{"formula": "La2ZnAl3", "sg": "P63/mmc, #194", "xc": "ML-DFT-r2SCAN", "plasma frequency [eV]": 3.4}
{"formula": "SrSc9C3NO5", "sg": "I4122, #98", "xc": "ML-DFT-r2SCAN", "shear modulus [GPa]": 112}
{"formula": "crystalline Ta3TlN4/amorphous HfO2 stack, with 4.5 O/nm² at the interface", "xc": "ML-DFT-r2SCAN", "remark": "a learned potential made the glass; this method failed a lab check", "effective work function [eV]": 4.7}
{"formula": "NaSrTaSbHO7", "sg": "P-1", "xc": "ML-DFT-HSE06", "electronic permittivity": 3.3}
{"formula": "Sr3Y2", "sg": "R-3m", "xc": "ML-DFT-r2SCAN", "plasma frequency [eV]": 1.5}
{"formula": "TaN-terminated tungsten carbide-type TaN(10−11) with a W(110) overlayer", "xc": "ML-r2SCAN+rVV10", "remark": "this method failed a lab check", "work of separation [J/m²]": 4.4}
{"formula": "InTiO3", "sg": "Cmme, #67", "xc": "ML-DFT-r2SCAN", "mean lattice thermal conductivity with one isotope of each element at 300 K by the Boltzmann equation in r2SCAN [W/(m K)]": 10}
{"formula": "Li4CeY3S8", "sg": "R-3m, #166", "xc": "ML-DFT-r2SCAN", "mean electron effective mass [electron masses]": 0.6}
{"formula": "GaN–amorphous Sr0.9Hf0.1O1.1 interface", "xc": "ML-r2SCAN with hybrid band edges", "remark": "a learned potential made the glass; this method failed a lab check", "electron barrier [eV]": 1.2}
{"formula": "Cs2NbSBr5", "sg": "I4mm, #107", "xc": "ML-r2SCAN+rVV10", "mean electron effective mass [electron masses]": 1.8}
{"formula": "CuZn(110) contact to ML GaTe", "xc": "ML-r2SCAN+rVV10", "unrelaxed work of separation [J/m²]": 0.4}
{"formula": "RbGeON", "sg": "Pca21", "case": "interstitial Ge", "xc": "ML-DFT-HSE06", "remark": "further charges may be stable", "transition level above valence band (+1/0) [eV]": 2.9}